Surrogate-model predictions

crystal & functional & remark & work of interfacial separation [J/m²] \\
\hline
CoSi$_2$(110)/VP(10-10) & surrogate r²SCAN+rVV10 & - & 2.93 \\
SrSn(111)/bcc W(111) & surrogate r²SCAN+rVV10 & - & 2.21 \\
In(110)/Ba$_2$PbO$_4$(112) & surrogate r²SCAN+rVV10 & this method failed a lab check: work of separation & 1.46 \\
PdCoO$_2$(01-12)/VTc(110) & surrogate r²SCAN+rVV10 & - & 3.56 \\
SrPd$_2$(100)/Fe$_3$Al(100) & surrogate r²SCAN+rVV10 & - & 3.15 \\
Zr$_5$Si$_3$(10-10)/Nb$_3$B$_2$(110) & surrogate r²SCAN+rVV10 & - & 4.95 \\
ScS(100)/Sn(110) & surrogate r²SCAN+rVV10 & - & 0.95 \\
hexagonal Co(0001)/cubic La(111) & surrogate r²SCAN+rVV10 & - & 3.36 \\
K$_2$PdCl$_6$(111)/Pb$_3$O$_4$(110) & surrogate r²SCAN+rVV10 & - & 0.35 \\
P4/mbm Mo3B2(100) on Fm-3m KCl(110) & surrogate r²SCAN+rVV10 & this method failed a lab check: work of separation & 0.9 \\
KDyS$_2$(10-14)/Te(10-10) & surrogate r²SCAN+rVV10 & - & 0.36 \\
NbSe$_3$(001)/Mg$_2$Si(110) & surrogate r²SCAN+rVV10 & this method failed a lab check: work of separation & 0.85 \\